| Crystal | Space group | Case | Method | Remark | Result |
|---|---|---|---|---|---|
| GaHfNdRbF10 | P-1, No. 2 | - | ML-r²SCAN+U and HSE06 | - | static dielectric constant ε0 8.6 |
| LuZnGaO4 | P2/m | neutral Zn vacancy, Zn-rich | ML-r2SCAN | - | defect formation energy 6.09 eV |
| MgTh4 (110) surface | I4/mmm, No. 139 | - | ML-r²SCAN+rVV10 | - | WF 3.47 eV |
| Na2Hf2PoO7 | P212121 | - | ML-HSE06 | - | high-frequency dielectric constant 3.98 |
| 1L-SnSe2 supported on Mo(110) | - | - | ML-r²SCAN+rVV10 with HSE06 band edges | this method failed a lab check | n-SBH 0.49 eV |
| TiMnN2 | R-3m, No. 166 | neutral nitrogen monovacancy (VN), N-rich growth conditions | ML-r2SCAN | - | defect formation energy 1.15 eV |
| interface of InGaAs (In fraction 0.5) with In0.375Al0.5Ga0.125As on a (001) InP substrate | - | - | ML-HSE06 + spin-orbit coupling | this method failed a lab check | valence-band edge of In0.5Ga0.5As above that of In0.375Al0.5Ga0.125As 0.23 eV |
| interface of La0.5Y0.5ScO3 with LaScO3 on a (001) Sr0.5Pb0.5HfO3 substrate | - | - | an ML model of a dielectric-dependent hybrid + spin-orbit coupling | this method failed a lab check | valence-band edge of La0.5Y0.5ScO3 above that of LaScO3 0.00 eV |
| In2Au2Y3 | Cmmm, No. 65 | - | ML-r2SCAN | - | ΔHf -0.77 eV per atom |
| Pt(111) on YAlO3(010) (orthorhombic perovskite structure) | - | - | ML-r²SCAN+rVV10 with HSE06 band edges | - | n-SBH 4.62 eV |
| Cd2SO6H2 | C2/c, No. 15 | - | ML-r2SCAN | - | predicted bandgap energy 3.35 eV |
| a-Hf0.9Be0.1O1.9/1L-WS2 interface | - | - | ML-r²SCAN with hybrid band edges | a learned potential made the glass; this method failed a lab check | conduction-band edge of Hf0.9Be0.1O1.9 above that of WS2 1.98 eV |
| β-Al0.25In0.25Ga1.5O3/β-Al1.25Ga0.75O3 on β-AlGaO3(001) | - | - | an ML model of a dielectric-dependent hybrid + spin-orbit coupling | this method failed a lab check | conduction-band edge of β-Al1.25Ga0.75O3 above that of β-Al0.25In0.25Ga1.5O3 1.25 eV |
| Gd7LuO12 | I212121 | - | ML-r2SCAN | - | shear elastic modulus 61 GPa |
| Cu2Zn9SrBa3 | I4/m, No. 87 | - | ML-r2SCAN | - | predicted bandgap energy 0.00 eV |
| a-HfSiO4/Hf3Ta interface | - | - | ML-r2SCAN | a learned potential made the glass | work of separation with slabs frozen at the interface geometry 3.07 J m-2 |